Values estimated by a neural network for possibly hypothetical materials (not simulated directly):

crystal, method, remark, Ec − EF at the interface [eV]
cubic ThP (100)/cubic NaCl (100), ML-r2SCAN+rVV10 with HSE06 band edges, this method failed a lab check, 1.29
tetragonal Sn (110)/tetragonal AgYTe2 (100), ML-r2SCAN+rVV10 with HSE06 band edges, this method failed a lab check, 0.81
W (100) (Im-3m)/cubic Sc2O3 (110), ML-r2SCAN+rVV10 with HSE06 band edges, this method failed a lab check, 1.35
Fm-3m NiSi2(111) on I-42d MgGeP2(110), ML-r2SCAN+rVV10 with HSE06 band edges, this method failed a lab check, 0.90
tetragonal FePt (100)/cubic RuS2 (100), ML-r2SCAN+rVV10 with HSE06 band edges, this method failed a lab check, 0.19
TiSi2 (111) (Fddd)/rhombohedral Ba2PCl (10-14), ML-r2SCAN+rVV10 with HSE06 band edges, this method failed a lab check, 0.57
orthorhombic CrB (010)/SiO2 (101) (I-42d), ML-r2SCAN+rVV10 with HSE06 band edges, this method failed a lab check, 3.23
tetragonal Zr2Si (101)/cubic BN (110), ML-r2SCAN+rVV10 with HSE06 band edges, this method failed a lab check, 2.84
orthorhombic Nb2B3 (010)/orthorhombic InGaN2 (010) [wurtzite (10-10)], ML-r2SCAN+rVV10 with HSE06 band edges, this method failed a lab check, -0.12
cubic Nb (110)/hexagonal Na3As (0001), ML-r2SCAN+rVV10 with HSE06 band edges, this method failed a lab check, -0.36
I4/mmm TiAl3(001) on Pm-3m RbMnF3(110), ML-r2SCAN+rVV10 with HSE06 band edges, this method failed a lab check, 2.32
"tetragonal Pt2Si (101)/cubic CaO (100), lattice match 2", ML-r2SCAN+rVV10 with HSE06 band edges, this method failed a lab check, 2.98
hexagonal YbSi2 (11-21)/tetragonal WO3 (001), ML-r2SCAN+rVV10 with HSE06 band edges, this method failed a lab check, -0.81
Fm-3m ScAs(100) on Cmcm La3TaO7(001), ML-r2SCAN+rVV10 with HSE06 band edges, this method failed a lab check, 1.63
hexagonal Ta2AlC (0001)/cubic AlP (110), ML-r2SCAN+rVV10 with HSE06 band edges, this method failed a lab check, 0.41
Cmcm CaAg(010) on I-42d ZnCN2(110), ML-r2SCAN+rVV10 with HSE06 band edges, this method failed a lab check, 1.61
tetragonal PaAs2 (001)/cubic BaO (100), ML-r2SCAN+rVV10 with HSE06 band edges, this method failed a lab check, 1.51
orthorhombic FeAl3Si2 (001)/cubic NbFeSb (110), ML-r2SCAN+rVV10 with HSE06 band edges, this method failed a lab check, 0.44
P6/mmm HfB2(11-20) on P63/mmc ScAl3C3(0001), ML-r2SCAN+rVV10 with HSE06 band edges, this method failed a lab check, 0.57
hexagonal Nb2AlC (0001)/tetragonal ZrSiO4 (110), ML-r2SCAN+rVV10 with HSE06 band edges, this method failed a lab check, 1.53
"tetragonal Hf2Si (001)/cubic Lu2O3 (100), lattice match 3", ML-r2SCAN+rVV10 with HSE06 band edges, this method failed a lab check, 1.33
cubic LaMg (110)/trigonal HfS2 (0001), ML-r2SCAN+rVV10 with HSE06 band edges, this method failed a lab check, 0.21
Pbam Ti9Se2(010) on P-4m2 AlInP2(100) [zincblende (110)], ML-r2SCAN+rVV10 with HSE06 band edges, this method failed a lab check, 0.85
TiSi2 (010) (Cmcm)/rhombohedral CaCO3 (10-14), ML-r2SCAN+rVV10 with HSE06 band edges, this method failed a lab check, 2.37